Machine-learned estimates follow: all values approximate what the named method would give, and none is a calculation or measurement. Some random noise has been added.

Within estimated HSE06, the E_bind (neutral defects, > 0 is attractive) for Al on Si's site next to interstitial S in diamond cubic Si (Fd-3m) comes to about 0.4 eV.
Estimated HSE06 pairing energy for neutral pair from neutral constituents (positive if bound) for the Li interstitial neighboring substitutional vanadium on the Ge site in zincblende SiGe (long-range-ordered alloy): 1.0 eV.
We report the estimated HSE06 binding energy (positive if they attract) (between neutral defects) for In on Si's site next to Sb on Ge's site in zinc-blende SiGe (F-43m, an ordered alloy) as 1.5 eV.
We consider the Nb-Ru pair (Nb(Si)–Ru(Si)) in diamond cubic silicon, for which the estimated HSE06 binding energy (positive if they attract) (between neutral defects) is about 2.10 eV.
The binding energy E_b for neutral pair from neutral constituents (energy cost of separating the pair) that estimated HSE06 assigns to a H–Ru defect pair (H_{i}–Ru_{i}) in diamond-cubic Ge (Fd-3m, no. 227) is about 2.0 eV.
The table lists the estimated HSE06 binding energy of the complex for neutral defects (positive means attraction) for Re on Si's site next to interstitial Sc in diamond cubic Si (Fd-3m) as 1.77 eV.
If you need the sequential binding energy (energy with which the preformed neutral cluster holds one further neutral interstitial) for the zirconium interstitial attached to a monovacancy with two Mg substituted in its first shell in elemental silicon, estimated HSE06 gives 1.8 eV.
Note on the (Cu_i–Pd_Si) defect complex in diamond cubic silicon: binding energy E_b (neutral defects, > 0 is attractive) with estimated HSE06 is 1.7 eV.
Within the estimated HSE06 approximation, the binding energy (positive if they attract) (between neutral defects) for the Oᵢ-Taᵢ complex in zinc-blende Si₀.₅Ge₀.₅ (chemically ordered alloy) takes the value 0.31 eV.
Estimated HSE06 interstitial binding energy (relative to the existing neutral cluster and a distant neutral interstitial, positive if bound) for the defect in diamond cubic Si (Fd-3m) made by adding an extra cobalt atom between lattice sites to a vacant site bordered by four Te in substitutional positions: 0.9 eV.
Estimated HSE06 | a substitutional nitrogen impurity neighboring a substitutional calcium impurity in Si-I | E_b (energy cost of separating the pair) for neutral defects | 2.9 eV
For the complex formed when an extra zinc atom between lattice sites joins the Ga3V complex in diamond cubic Si (Fd-3m), estimated HSE06 gives the interstitial trapping energy (energy before capture minus energy after, neutral charge states throughout) as 3.4 eV.
